Surrogate-model predictions

Crystal & Space group & System & Functional & Remark & Result \\
\hline
monoclinic hafnium oxide & No. 14 & Hf vacancy paired with an interstitial vanadium atom & ML-HSE06 & shallow levels aren't counted & trap level E_t − E_v (1−/2−) 3.59 eV \\
InP (indium phosphide) & - & As_In-F_P pair & surrogate HSE06 & shallow levels aren't counted & trap level E_t − E_v (1+/0) 1.01 eV \\
4H-SiC & P63mc & Au on Si's site next to Ge on Si's site & ML-predicted HSE06 & shallow levels aren't counted & acceptor ionization energy (0/1−) 0.86 eV \\
HfZrO4 & Pc & La on Zr's site next to Si on Zr's site, an ordered alloy & ML-HSE06 & shallow levels aren't counted & trap level E_t − E_v (2+/1+) 0.44 eV \\
GaN (gallium nitride) & - & V_N-Be_i pair & ML-estimated HSE06 & shallow levels aren't counted & trap level E_t − E_v (3+/1+) 1.56 eV \\
GaAs (gallium arsenide) & - & Fe_Ga-Sr_Ga pair & ML-HSE06 & shallow levels aren't counted & trap level E_t − E_v (1−/2−) 0.8 eV \\
A-lanthanum oxide & - & Mg_La-V_O pair & ML-predicted HSE06 & shallow levels aren't counted & trap level E_t − E_v (1−/3−) 5.15 eV \\
ceria (cerium dioxide) & Fm$\bar{3}$m, no. 225 & Ce-site As paired with Ce-site Ge & ML-estimated HSE06 & shallow levels aren't counted & trap level E_t − E_v (3+/2+) 0.29 eV \\